Surrogate-model predictions (not simulated directly).

crystal & functional & electron barrier [eV] \\
\hline
Pb (111) in contact with TeO$_2$ (101) (paratellurite type) & ML-r2SCAN+rVV10 with HSE06 band edges & 1.38 \\
In (101) in contact with Al$_2$O$_3$ (11−20) (corundum structure) & ML-r2SCAN+rVV10 with HSE06 band edges & 2.76 \\
TiN(001) on K-ended KMgF3(001) (cubic perovskite structure) & ML-r2SCAN+rVV10 with HSE06 band edges & 3.04 \\
Ta(110) on NaF(110) (rock salt structure) & ML-r2SCAN+rVV10 with HSE06 band edges & 1.91 \\
TiN (001) in contact with Na$_2$O (111) (antifluorite type) & ML-r2SCAN+rVV10 with HSE06 band edges & 1.09 \\
Ir (111) in contact with HfSiO$_4$ (101) (zircon type) & ML-r2SCAN+rVV10 with HSE06 band edges & 4.51 \\
Pd (001) in contact with Li$_2$CO$_3$ (001) (zabuyelite type) & ML-r2SCAN+rVV10 with HSE06 band edges & 4.31 \\
Li (110) in contact with BeAl$_2$O$_4$ (101) (olivine type) & ML-r2SCAN+rVV10 with HSE06 band edges & 3.23 \\
Pt (111) in contact with CaF$_2$ (111) (fluorite type) & ML-r2SCAN+rVV10 with HSE06 band edges & 5.01 \\
W (110) in contact with Sr$_2$TiO$_4$ (001) (K2NiF4 type) & ML-r2SCAN+rVV10 with HSE06 band edges & -0.19 \\
Cr (110) in contact with MgCO$_3$ (10−14) (calcite type) & ML-r2SCAN+rVV10 with HSE06 band edges & 2.33 \\
K(110) on BeO(10−10) (wurtzite structure) & ML-r2SCAN+rVV10 with HSE06 band edges & 3.49 \\
Al(111) on Sc2O3(110) (bixbyite structure) & ML-r2SCAN+rVV10 with HSE06 band edges & 1.45 \\
CuAu (101) in contact with Si$_3$N$_4$ (10−10) (α-silicon nitride structure) & ML-r2SCAN+rVV10 with HSE06 band edges & 4.34 \\
Ag (111) in contact with BaO (110) (rock salt type) & ML-r2SCAN+rVV10 with HSE06 band edges & 1.29 \\
Y (0001) in contact with YF$_3$ (111) (β-YF3 type) & ML-r2SCAN+rVV10 with HSE06 band edges & 2.60 \\
TiAl (101) in contact with LaPO$_4$ (001) (monazite type) & ML-r2SCAN+rVV10 with HSE06 band edges & 2.49 \\
CuZn (110) in contact with CaSnO$_3$ (001) (orthorhombic perovskite type) & ML-r2SCAN+rVV10 with HSE06 band edges & 0.75 \\
Na (110) in contact with MgGa$_2$O$_4$ (001) (spinel type) & ML-r2SCAN+rVV10 with HSE06 band edges & 0.37 \\
Co (0001) in contact with AlPO$_4$ (10−12) (berlinite type) & ML-r2SCAN+rVV10 with HSE06 band edges & 2.90 \\
Au(001) on SnO2(110) (rutile structure) & ML-r2SCAN+rVV10 with HSE06 band edges & -0.04 \\
K (110) in contact with LiTaO$_3$ (11−20) (lithium niobate type) & ML-r2SCAN+rVV10 with HSE06 band edges & 0.32 \\
V (110) in contact with TeO$_2$ (101) (paratellurite type) & ML-r2SCAN+rVV10 with HSE06 band edges & 1.58 \\
Ni(001) on La-ended La2SiO5(010) (X1 oxyorthosilicate structure) & ML-r2SCAN+rVV10 with HSE06 band edges & 2.45 \\
Sn (100) in contact with Al$_2$SiO$_5$ (001) (andalusite type) & ML-r2SCAN+rVV10 with HSE06 band edges & 3.49 \\
Os (0001) in contact with BaO-ended BaZrO$_3$ (001) (cubic perovskite type) & ML-r2SCAN+rVV10 with HSE06 band edges & 2.42 \\
Co (0001) in contact with Sc$_2$O$_3$ (110) (bixbyite type) & ML-r2SCAN+rVV10 with HSE06 band edges & 2.24 \\
Cd (0001) in contact with NaTaO$_3$ (120) (orthorhombic perovskite type) & ML-r2SCAN+rVV10 with HSE06 band edges & -0.10 \\
Cu$_3$Au (111) in contact with LiCl (110) (rock salt type) & ML-r2SCAN+rVV10 with HSE06 band edges & 4.08 \\
TiN (001) in contact with LiAlO$_2$ (100) (γ-LiAlO2 type) & ML-r2SCAN+rVV10 with HSE06 band edges & 1.45 \\
Pb (001) in contact with TiO$_2$ (100) (rutile structure) & ML-r2SCAN+rVV10 with HSE06 band edges & 0.32 \\
V (110) in contact with ZnO (11−20) (wurtzite type) & ML-r2SCAN+rVV10 with HSE06 band edges & -0.31 \\